Machine-learning estimates, not calculations

wurtzite AlN (P63mc), O substituting for N immediately neighbouring La at a site normally held by Al by estimated HSE06 → binding energy (positive if they attract) (Fermi level at mid-gap) 0.74 eV
monoclinic HfO2, complex of an interstitial Mn atom and one Ta atom in place of a host Hf atom at nearest-neighbour separation by ML-HSE06 → pair binding energy for a Fermi level at mid-gap -0.01 eV
monoclinic ZrO2, one Be atom in place of a host Zr atom and W on the Zr sublattice on neighbouring sites by estimated HSE06 → binding energy (positive if they attract) (Be_Zr(-2) + W_Zr(+2) → Be_Zr–W_Zr(0)) 1.27 eV
diamond cubic Si (Fd-3m), complex of an Ag_Si substitution and interstitial O by ML-predicted HSE06 → neutral binding energy 0.5 eV
4H-SiC, Cl_C-N_C complex by estimated HSE06 → complex binding energy with E_F at the valence band's top -1.28 eV
α-quartz SiO2, Sn on Si's site next to a vacancy of Si by estimated HSE06 → binding energy (positive if they attract) (Sn_Si(0) + v_Si(0) + h⁺ → Sn_Si–v_Si(+1)) 2.55 eV
rutile TiO2 (P42/mnm), F on O's site next to interstitial Mn by ML-estimated HSE06 → charge-conserving binding energy for F_O(+1) + Mn_i(+2) → F_O–Mn_i(+3) -0.08 eV
β-Si3N4, Ag on Si's site next to Mg on Si's site by surrogate HSE06 → charge-conserving binding energy for Ag_Si(-1) + Mg_Si(-1) → Ag_Si–Mg_Si(-2) 0.29 eV